Surrogate-model predictions

Task: estimate the ML-HSE06 result for the first-neighbour pair formed by interstitial F and P substituting for Hf in monoclinic HfO2.
Answer: charge-conserving binding energy for P_Hf(-1) + F_i(-1) → P_Hf–F_i(-2) 0.37 eV

Q: What does ML-HSE06 give for C at an interstitial site and the O-on-C substitution on neighbouring sites in diamond?
A: The binding energy (positive if they attract) (Fermi level at mid-gap) is 5.34 eV.